# Predictions of a model fitted to DFT for real and hypothetical materials (not first-principles results)

Calculations on glassy Al$_{64}$B$_{24}$Si$_{12}$ with ML-r²SCAN (remark: a learned potential made the glass) yield a density ρ of 3.4 g cm⁻³.
With an ML model of a dielectric-dependent hybrid + spin-orbit coupling, we obtain for a β-Al$_x$In$_{1-x}$GaO$_3$ (x = 0.5)/β-Al$_{1.25}$In$_{0.5}$Ga$_{0.25}$O$_3$ heterostructure on a (001) β-AlIn$_{0.5}$Ga$_{0.5}$O$_3$ substrate (remark: this method failed a lab check) an E$_v$(β-Al$_{0.5}$In$_{0.5}$GaO$_3$) - E$_v$(β-Al$_{1.25}$In$_{0.5}$Ga$_{0.25}$O$_3$) of 0.4 eV.
With ML-r²SCAN+rVV10, we obtain for C8H12IN3 in P-1 a ΔH$_f$ of -0.1 eV/atom.
Calculations on CuTi$_2$Ge$_2$ in #12 with ML-r²SCAN yield a plasma energy of 2.6 eV.
Calculations on the cubic Li$_3$Sb(110)/cubic BaSnO$_3$(110) heterojunction, coincidence cell 4 with ML-r²SCAN+rVV10 with HSE06 band edges yield an E$_v$(Li$_3$Sb) - E$_v$(BaSnO$_3$) of 3.3 eV.
With ML-r²SCAN, we obtain for the (10-11) surface of Ba3Sc4O9 in R32 (from the bulk band edges) an IP of 5.0 eV.
With ML-r²SCAN+rVV10, we obtain for tetragonal LaCuOSe(100) with a hexagonal Ru(10$\bar{1}$0) overlayer (remark: this method failed a lab check) an ideal work of separation of 1.9 J m-2.
With ML-r²SCAN+rVV10, we obtain for a (2 0 1) slab of Bi$_3$AlTi$_{12}$ in #202 a surface formation energy of 1.8 J m-2.
Calculations on Sr dissolved in Co (hcp) at 600 K with ML-r²SCAN yield a Gibbs energy of GB segregation of -1.9 eV.
With ML-r²SCAN, we obtain for a neutral Ag vacancy in Sr3Ag2Zr9 in Immm (Ag-rich) an E$_f$ of 1.7 eV.
With ML-r²SCAN, we obtain for Ti$_5$Si$_3$O in #3 a plasma energy of 2.5 eV.
With ML-GGA-PBEsol, we obtain for Ti$_2$CaGeC in #63 a compression modulus of 106 GPa.